Predictions of a model fitted to DFT (not simulated directly)

With ML-r2SCAN+rVV10, we obtain for SiO2-P2O5-TiO2-B2O3 glass (21.7 mol% TiO2, 18.1 mol% P2O5 and 2.4 mol% B2O3, balance SiO2) (remark: a learned potential made the glass) an energy of formation of -2.79 eV per atom. With ML-r2SCAN+rVV10, we obtain for Sn0.59Zn0.22In0.19O1.685 glass (remark: a learned potential made the glass) an energy of formation of -1.73 eV per atom.